Surrogate-model predictions

Ag$_{3}$Sn (100) grown on δ-NbN (100) by ML-estimated r²SCAN+rVV10 => interface separation energy 1.44 J m⁻²
YCu$_{5}$ (11-21) grown on Ba$_{2}$HfS$_{4}$ (110) by ML-estimated r²SCAN+rVV10 (remark: this method failed a lab check: work of separation) => interface separation energy 1.27 J m⁻²
orthorhombic BaTiO$_{3}$ (100) grown on Zn$_{2}$SnO$_{4}$ (001) [spinel (100)] by ML-estimated r²SCAN+rVV10 => interface separation energy 1.52 J m⁻²
I4/mcm Hf2Si(101) on Fm-3m VH2(111) by ML-estimated r²SCAN+rVV10 => interface separation energy 2.72 J m⁻²
hexagonal CdSe (10-10) grown on CaMoO$_{4}$ (112) by ML-estimated r²SCAN+rVV10 => interface separation energy 0.61 J m⁻²
Rb$_{2}$S (111) grown on Si$_{2}$N$_{2}$O (110) by ML-estimated r²SCAN+rVV10 => interface separation energy 1.2 J m⁻²
Pm-3n W(111) on C2/m TaTe2(20-1) by ML-estimated r²SCAN+rVV10 => interface separation energy 2.41 J m⁻²
RuAl (110) on BeAl$_{2}$O$_{4}$ (101) by ML-estimated r²SCAN+rVV10 (remark: this method failed a lab check: a work of adhesion's change between two substrates) => work of interfacial separation per unit area 1.55 J m⁻²
Rh (100) grown on Cs$_{2}$TeCl$_{6}$ (100) by ML-estimated r²SCAN+rVV10 (remark: this method failed a lab check: work of separation) => interface separation energy 0.43 J m⁻²
Pt$_{3}$Ge$_{2}$ (101) grown on trigonal Pr$_{2}$O$_{3}$ (0001) by ML-estimated r²SCAN+rVV10 (remark: this method failed a lab check: work of separation) => interface separation energy 1.3 J m⁻²
Sb (0001) grown on LaCu$_{2}$ (10-10) by ML-estimated r²SCAN+rVV10 => interface separation energy 1.78 J m⁻²
LaTaO$_{4}$ (100) grown on Sr$_{2}$TiO$_{4}$ (001) by ML-estimated r²SCAN+rVV10 => interface separation energy 1.4 J m⁻²